material=P₀.₀₅Nb₀.₉₅O₂, property=ML-estimated E_g, value=0.86 eV
We note that CsCd4Te12Bi5 has an ML-estimated band gap of 0.01 electron-volts.
Regarding Li₂TeCl₆, its ML-estimated band gap is 2.87 eV.
Moreover, MnIn0.2Ga0.8AlSe4 has an ML-estimated bandgap of 2.8 electronvolts.
fwiw the ML-estimated band gap of ZrSe₀.₉₁S₁.₀₉ is 1.60 electronvolts